Estimated by a model fitted to DFT

Within ML-predicted r2SCAN+rVV10, Be(0001) on VB(111) (CrB structure) (remark: this method has passed no lab check, and failed one on pairs that react) is found to have a work of separation of 4.33 J/m².
B(011̄2) with a Ba₂ZnBi₂(010) overlayer was studied in ML-predicted r2SCAN+rVV10, where its work of separation equals 1.41 J/m².
Within ML-predicted r2SCAN+rVV10, Fm-3m Be2C(111) on Fd-3m Ge(111) is found to have a work of separation of 0.95 J/m².
Within ML-predicted r2SCAN+rVV10, TiW(100) [bcc (100)] with a HfMo₂(111) overlayer is found to have a work of separation of 4.85 J/m².
Within ML-predicted r2SCAN+rVV10, body-centered cubic W(111) with a Tc(101̄0) overlayer is found to have a work of separation of 5.3 J/m².
Within ML-predicted r2SCAN+rVV10, Li₃Sb(111) with a CaAg(010) overlayer (remark: this method failed a lab check: work of separation) is found to have a work of separation of 0.92 J/m².
Within ML-predicted r2SCAN+rVV10, La₂O₂Te(102) with a BaMoO₃(100) overlayer (remark: this method failed a lab check: work of separation) is found to have a work of separation of 1.66 J/m².
Within ML-predicted r2SCAN+rVV10, MgGeN₂(010) with a CaCN₂(011̄2) overlayer is found to have a work of separation of 0.93 J/m².
Pd₃B(001) with a ScS(100) overlayer was studied in ML-predicted r2SCAN+rVV10, where its work of separation equals 1.98 J/m².
NdHg(111) with a Tm(101̄0) overlayer was studied in ML-predicted r2SCAN+rVV10, where its work of separation equals 2.19 J/m².
Ge(110) with a Cr(100) overlayer was studied in ML-predicted r2SCAN+rVV10 (remark: this method failed a lab check: work of separation), where its work of separation equals 2.75 J/m².
RuTe₂(100) with a Ni₃Sn₄(001) overlayer was studied in ML-predicted r2SCAN+rVV10 (remark: this method failed a lab check: work of separation), where its work of separation equals 1.2 J/m².